Estimates, from a fitted model

Columns: ML-estimated average volume per atom [Å³ per atom]; ML-estimated formation energy [eV/atom]; ML-estimated melting point [kelvins]; ML-estimated bulk modulus [GPa]; ML-estimated Hill shear modulus [gigapascals]
TaAg3Se4 28, -0.45, 1100, 22, 9.8
CsTi1.2W0.8O6 15.2, -2.68, 1500, 90, 47.1
AgSb(PSe3)2 25, -0.19, 770, 29, 13.0
Hf6CO18 12.7, -3.03, 1800, 160, 51
Ba4Zn4CdSe6S3 26, -1.54, 1400, 50, 25.4
K2BaGe3Se8 (P212121) 30, -0.93, 900, 18, 10.5
MnSnMo 17.9, -0.02, 1400, 120, 61
PdN2O6 12.6, -0.33, 530, 22, 11.0
K4Be3P3ClO12 14.4, -2.74, 1400, 55, 31.4
ScSnMoO6 11.7, -2.51, 1800, 190, 86
Zr2InSb3 24, -0.65, 1500, 79, 51
Ce2H8Se3O16 11.8, -1.54, 780, 44, 19.5
Na3MnCoO6 11.6, -1.68, 1100, 70, 33.7
CsScO2 (#166) 17.1, -2.97, 1900, 90, 45.1
SnH36C6I6N6Cl3 13.4, -0.34, 470, 12, 6.6
Al1.64Fe0.36O3 9.4, -3.13, 2000, 220, 112
LiF5 12.2, -1.07, 220, 11, 8.1
NaH4C2O2N3 10.1, -0.61, 470, 16, 9.3
NaBaH3 16.2, -0.51, 990, 27, 21.9
HoMo3As4O12 13.9, -1.90, 1200, 69, 36.2
Na2Fe2Se3O12 13.3, -1.30, 970, 51, 29.2
HfCuCr3O12 14.7, -1.94, 1100, 51, 23.6
LiAs2O4 14.3, -1.66, 710, 26, 15.2
Cs0.08K0.92PrSiS4 26, -1.67, 1300, 27, 15.2